Surrogate-model predictions for real and hypothetical materials (not calculations):

formula  space group  method  optical birefringence (λ → ∞)
monoclinic AgNpCl6  C2/m  ML-r2SCAN+rVV10 shifted to the HSE06 gap  0.37
NaYPo2  R-3m  ML-r2SCAN+rVV10 shifted to the HSE06 gap  0.220
monoclinic Fr6Ca7PI5Cl12  Pc  ML-r2SCAN+rVV10 shifted to the HSE06 gap  0.0159
trigonal RbNaSeF6  P312  ML-r2SCAN shifted to the HSE06 gap  0.0053
rhombohedral TlErS2  R-3m  ML-r2SCAN+rVV10 shifted to the HSE06 gap  0.082
tetragonal PaTl2IF6  I-4c2  ML-r2SCAN+rVV10 shifted to the HSE06 gap  0.065
triclinic Na2InSn2Br7  P-1  ML-r2SCAN+rVV10 shifted to the HSE06 gap  0.117
monoclinic NaTl2PaO4  P2/m  ML-r2SCAN+rVV10 shifted to the HSE06 gap  0.191
monoclinic CaMg(O2)2  C2  ML-r2SCAN shifted to the HSE06 gap  0.173
tetragonal NaTcSe2F4  P-42_1m  ML-r2SCAN+rVV10 shifted to the HSE06 gap  0.47
Y2Mn5Al3Ag5Te9Se6  Cm  ML-r2SCAN+rVV10 shifted to the HSE06 gap  0.049
rhombohedral ordered Cs0.5Rb0.5AlCl4  R-3  ML-r2SCAN+rVV10 shifted to the HSE06 gap  0.0031